Values estimated by a neural network (not first-principles results)

α-strontium diphosphate by ML-r²SCAN → hole Fröhlich coupling constant 11.0
Cu2CdO2(TeO4) (space group P-1, triclinic) by ML-r²SCAN → hole Fröhlich coupling constant 4.7